At the ML-r²SCAN level, La$_2$Pd$_4$AuP$_3$ (P$\bar{3}$m1) shows an imaginary part of the interband dielectric function at 0.5 eV of 47.
According to ML-r²SCAN, Ga$_4$ScTe$_4$ (I$\bar{4}$2m) has an imaginary part of the interband dielectric function at 0.5 eV of 14.